Crystal, Symmetry, System, Theory, Remark, Result
Cu(111) on HfSiO4(101) (zircon structure), -, -, ML-r²SCAN+rVV10 with HSE06 band edges, -, n-type SBH 3.84 eV
orthorhombic MgRu₂Te₅, Imm2, -, ML-r²SCAN+rVV10, -, shear modulus μ 47.8 GPa
"glassy Nb–Si–B (26 at.% Nb, 48 at.% Si and 26 at.% B)", -, -, ML-r²SCAN, a learned potential made the glass, energy of formation from the elements 0.00 eV per atom
Ca(001)–rock salt-type TaN(110) interface, -, -, ML-r²SCAN+rVV10, this method failed a lab check, work of separation 2.53 J m-2
rhombohedral Pd₃Si, R3̄m, -, ML-r²SCAN, -, incompressibility 175 GPa
Imm2 Cu2SnTe3(010) on Fm-3m NbN(100), -, -, ML-r²SCAN+rVV10, this method failed a lab check, work of separation 0.89 J m-2
monolayer ZrSe3 on NiAl(110), -, -, ML-r²SCAN+rVV10, -, work of separation without relaxation 1.27 J m-2
Ru(0001)–LiYF₄(101) interface, -, -, ML-r²SCAN+rVV10, this method failed a lab check, work of separation 0.56 J m-2
Li(110)–AlF₃(011̄2) interface, -, -, ML-r²SCAN+rVV10 with HSE06 band edges, -, n-type SBH 2.01 eV
"glassy Si-Al-Sc-La-O-N (cation ratio Si:Al:Sc:La = 48:36:11:5, N/(N+O) = 0.11)", -, -, ML-r²SCAN, a learned potential made the glass, form. energy -2.88 eV per atom
"melt-quenched amorphous Ca–Zr–Nb (62 at.% Ca, 27 at.% Zr and 11 at.% Nb)", -, -, ML-r²SCAN, a learned potential made the glass; the modulus is about 15% above a fully relaxed glass's, modulus of elasticity 23.8 GPa
tetragonal Y₄Ag, I4/mmm, (116) face, ML-r²SCAN+rVV10, -, surface energy 1.16 J m-2
trigonal EuIr₂P₂, P3₂21, -, ML-r²SCAN and PBEsol+U, -, optical dielectric constant 31.7
LaCuOS(102) [P4/nmm]/BaTiO₃(100) [Amm2], -, -, ML-r²SCAN+rVV10, this method failed a lab check, work of separation 1.62 J m-2
"InGaSb (In fraction 0.0625)–In₀.₂₅Al₀.₅₆₂₅Ga₀.₁₈₇₅As₀.₂₅Sb₀.₇₅ heterointerface, strained to InP (001)", -, -, ML-HSE06 + spin-orbit coupling, this method failed a lab check, band offset VBM(In₀.₀₆₂₅Ga₀.₉₃₇₅Sb) − VBM(In₀.₂₅Al₀.₅₆₂₅Ga₀.₁₈₇₅As₀.₂₅Sb₀.₇₅) 0.41 eV
Hf2Ta2C, P-3, -, ML-r²SCAN, -, shear modulus μ 80 GPa
orthorhombic MgPd₆Ga₅, Cmmm, -, ML-r²SCAN, -, ħω_p 7.02 eV
orthorhombic In₂Sn₂S₅, Pna2₁, -, ML-HSE, -, predicted E_g 1.74 eV
"glassy Si-Mg-O-N (cation ratio Si:Mg = 74:26, N/(N+O) = 0.1)", -, -, ML-r²SCAN with HSE06's shift, a learned potential made the glass; this method failed a lab check, predicted Tauc gap 6.02 eV
monoclinic calcium pyrovanadate, C2/m, -, ML-GW (G₀W₀@r²SCAN), -, predicted E_g 5.55 eV
orthorhombic NbAsO₄, Pnna, -, ML-r²SCAN, -, hole effective mass 3.3 m0
orthorhombic Ba₈Sr₄Te₃Se₉, Pbam, -, ML-r²SCAN+rVV10, -, hole effective mass 0.96 m0
tetragonal Ba₂Ge₂Te, I4̄2d, -, ML-r²SCAN and r²SCAN+rVV10, -, static k value 16.0
triclinic MgInGaSe₃O, P1̄, temp. 300 K, ML-r²SCAN+rVV10, -, phonon thermal conductivity of the isotopically pure crystal 4.1 W/(m K)
cubic La₃Cu₃Bi₄, I4̄3d, Pm incorporated on the La sublattice, ML-r²SCAN+rVV10 with HSE06 band edges, further charges may be stable; 4f levels left out, (+/0) charge transition level above the VBM 0.01 eV
orthorhombic Sc₂MgSi₃, Amm2, (013) face, an ML model of the study of adsorption in HSE06+D4 (starting from r²SCAN+rVV10's structures), -, HSE06-D4 adsorption energy of CO -1.27 eV
monoclinic K₄BN₂Cl, P2₁/c, -, ML-HSE, -, optical dielectric constant 2.74
trigonal La₂Pt₆F, P3̄m1, (0001) face, ML-RPBE, -, ΔE_H (RPBE) -0.46 eV
film of La₂Sb on Si(001), -, -, ML-r²SCAN, -, γ_int -0.07 J m-2
orthorhombic barium bromide chloride, Pnma, -, ML-r²SCAN and r²SCAN+rVV10, -, optical dielectric constant 3.31
W(110)–Sn-terminated SrSnO₃(010) interface, -, -, ML-r²SCAN+rVV10 with HSE06 band edges, -, n-type SBH 0.32 eV
orthorhombic YMn₄Ga₂, Cmmm, (010) face, ML-r²SCAN, -, ΔE_F* (r2SCAN) -2.38 eV